Estimates for ideal, clean interfaces

With estimated r2SCAN+rVV10, we obtain for Au(111) on MoB(110) (remark: this method has passed no lab check, and failed one on pairs that react) a work of separation (WoS) of 2.6 J/m2.
Calculations on a NbRu(101) (P4/mmm)/Ba3SnO(111) (Pm-3m) stack with estimated r2SCAN+rVV10 yield a work of interfacial separation of 2.15 J/m2.
Calculations on P6/mmm YSi2(10-11) on P42/mnm MoO2(101) with estimated r2SCAN+rVV10 yield a work of interfacial separation of 1.71 J/m2.
Calculations on a Nb2B3(010) (Cmcm)/LaRh(010) (Cmcm) stack with estimated r2SCAN+rVV10 yield a work of interfacial separation of 2.5 J/m2.
With estimated r2SCAN+rVV10, we obtain for P63/mmc Re(0001) on Fd-3m LaRh2(110) a work of interfacial separation of 3.71 J/m2.
With estimated r2SCAN+rVV10, we obtain for a HfGe2(021) (Cmcm)/AlN(10-10) (P6_3mc) stack (remark: this method failed a lab check: work of separation) a work of interfacial separation of 1.31 J/m2.
Calculations on I41/amd Mo2N(001) on Pm-3m VTc(111) with estimated r2SCAN+rVV10 yield a work of interfacial separation of 4.28 J/m2.
Calculations on a LaGa2(0001) (P6/mmm)/Rh2P(111) (Fm-3m) stack with estimated r2SCAN+rVV10 yield a work of interfacial separation of 2.68 J/m2.
With estimated r2SCAN+rVV10, we obtain for a MoN(10-10) (P6_3mc)/FeB(210) (Pnma) stack a work of interfacial separation of 3.26 J/m2.
With estimated r2SCAN+rVV10, we obtain for a Pd3S(111) (Cmcm)/Ti5Al2C3(0001) (R-3m) stack a work of interfacial separation of 4.41 J/m2.
Calculations on a Pb(111) (Fm-3m)/CaMgC2O6(10-14) (R-3) stack with estimated r2SCAN+rVV10 (remark: this method failed a lab check: work of separation) yield a work of interfacial separation of 0.32 J/m2.
Calculations on a BaZrO3(100) (Pm-3m)/ZnSe(110) (F-43m) stack with estimated r2SCAN+rVV10 yield a work of interfacial separation of 0.63 J/m2.
Calculations on a CaTi2O4(010) (Cmcm)/Pb(111) (Fm-3m) stack with estimated r2SCAN+rVV10 yield a work of interfacial separation of 1.25 J/m2.
Calculations on a Mg(10-10) (P6_3/mmc)/SiO2(10-10) (P3_221) stack with estimated r2SCAN+rVV10 (remark: this method failed a lab check: work of separation) yield a work of interfacial separation of 2.81 J/m2.
Calculations on a ZrNi3(0001) (P6_3/mmc)/Co(0001) (P6_3/mmc) stack with estimated r2SCAN+rVV10 yield a work of interfacial separation of 4.04 J/m2.
With estimated r2SCAN+rVV10, we obtain for an InGaP2(112) (P-4m2) [zincblende (110)]/ZnGa2O4(110) (Fd-3m) stack a work of interfacial separation of 1.32 J/m2.